Compound	Space group	System	Functional	Remark	Result
CaMg2/InP (001)	-	-	ML-r2SCAN with HSE06 band edges	this method failed a lab check	electron Schottky barrier -0.08 eV
Cs3Mn2O4	P21/c	-	ML-r2SCAN+U	without LO-TO splitting	maximum zone-center phonon frequency (no LO-TO splitting) 621 cm^-1
P63/mmc Mg(0001) on F-43m CdSe(110)	-	-	ML-r2SCAN+rVV10 with HSE06 band edges	this method failed a lab check	electron Schottky barrier -0.28 eV
Ba3Cl6Fe4O10Pu3	P1	Co_Fe defect, in the growth limit that most favours this defect	ML-r2SCAN with HSE06 band edges	further charges may be stable	defect formation enthalpy with the Fermi energy at midgap 0.60 eV
amorphous B0.83Ta0.17O1.67	-	-	ML-r2SCAN with HSE06's shift	a learned potential made the glass; this method failed a lab check	predicted optical gap E_opt from Tauc extrapolation 5.43 eV
Ni3SiO5	P-1	(1-11) surface, from the bulk band edges	ML-DFT-r2SCAN	-	IP 5.97 eV
AgBrHgS	Pmma	-	ML-r2SCAN+rVV10	without LO-TO splitting	maximum zone-center phonon frequency (no LO-TO splitting) 341 cm^-1
amorphous As21S51Se28	-	-	ML-r2SCAN with HSE06's shift	a learned potential made the glass; this method failed a lab check	predicted optical gap E_opt from Tauc extrapolation 1.88 eV
Co12PtRh3	Im-3m	(110)-oriented surface	ML-DFT-r2SCAN	-	surface energy 2.39 J/m²
C7H11N3O5	P21	-	ML-r2SCAN+rVV10	-	average electron effective mass 10.1 m0
Pd20As7	R-3	(21-34) surface	ML-r2SCAN+rVV10	-	electron work function 4.87 eV
amorphous Te0.51Ti0.49OxNy (N/(N+O) = 0.26)	-	-	ML-r2SCAN+rVV10	a learned potential made the glass	E 79 GPa
Al2Mg4Te7	P21	-	ML-r2SCAN+rVV10	-	average lattice thermal conductivity κL at 300 K without isotope scattering (Boltzmann transport equation, r2SCAN) 3.5 W/(m·K)
(Nd,Ga)Ox-inserted amorphous SiO2/HfO2 (inserted cations: 50% Nd, 50% Ga)	-	-	ML-DFT-r2SCAN	a learned potential made the glass; this method failed a lab check; the HfO2 is largely crystalline	ΔVth -0.309 V
Ga2AlCrSe6	C2/c	(10-1) surface	ML-r2SCAN+rVV10	-	surface energy 0.52 J/m²
HfS4Sn	C2/m	300 K	ML-r2SCAN+rVV10	-	isotope-pure lattice thermal conductivity (LTC) 5.1 W/(m·K)
amorphous Ge12S54Sb34	-	-	ML-r2SCAN+D3	a learned potential made the glass	predicted E_gap (excl. tail states) 1.71 eV
amorphous SrO-CaO-Al2O3 (25.3 mol% CaO and 5.3 mol% Al2O3, balance SrO)	-	-	ML-DFT-r2SCAN	a learned potential made the glass	static dielectric constant ε0 13.5
GdGe2Sr	Imm2	(010)-oriented surface	ML-r2SCAN+rVV10	-	surface energy 0.76 J/m²
Cr3Pd	Pm-3n	(111)-oriented surface	ML-RPBE	-	RPBE ΔE_ads(*Cl) -1.83 eV
FNa3Se	C2/c	-	ML-DFT-r2SCAN	-	shear modulus 15.9 GPa
HfNa2O3	Pnma	(110)-oriented surface	ML-DFT-r2SCAN	-	IP 4.41 eV
O6Ti2V	P-31m	-	ML-r2SCAN+U	-	shear modulus 127 GPa
Zr3MnRu2	P4/mmm	-	ML-DFT-r2SCAN	-	shear modulus 71 GPa